compound & symmetry & case & method & remark & result \\
\hline
La₃Pd₂₀Si₆ & Fm-3m & - & ML-DFT (r2SCAN) & - & formation energy -0.8 eV/atom \\
ScGe/ZnO (10-10) metal-semiconductor junction & - & - & ML-DFT (r2SCAN) & - & interface energy -3.5 J/m² \\
Ga₀.₈Al₀.₂O₁.₅/InSb insulator-semiconductor interface & - & - & ML-r²SCAN with hybrid band edges & a learned potential made the glass; this method failed a lab check & electron barrier 1.4 eV \\
I4/mcm Ta5Ge3(110) on I4/mcm Mo5Si3(110) & - & - & ML-r²SCAN+rVV10 & this method failed a lab check & work of separation 4.8 J/m² \\
HgBeSe2 & Pna21 & F on Se's site & ML-hybrid DFT (HSE06) & further charges may be stable & transition level above valence band (+1/0) 1.4 eV \\
melt-quenched amorphous calcium silicon boron oxide (Si/(Ca+Si+B) = 0.28, B/(Ca+Si+B) = 0.26) & - & - & ML-r²SCAN+rVV10 & a learned potential made the glass & formation energy -3.1 eV/atom \\
CsNiP₃O₉ & R3 & - & ML-hybrid DFT (HSE06) & - & predicted band gap 6.3 eV \\
MgB₇ (011) covered by Mo (100) & - & - & ML-r²SCAN+rVV10 with HSE06 band edges & this method failed a lab check & electron barrier 1.0 eV \\